Machine-learning estimates, not calculations

With ML-r²SCAN+rVV10, we obtain for HgCdTe2 (112) [zincblende (110)] grown on BAsO4 (100) a work of separation of 0.41 J/m². With ML-r²SCAN+rVV10, we obtain for bcc W (100) grown on CuInTe2 (001) (remark: this method failed a lab check: work of separation) a work of separation of 2.52 J/m².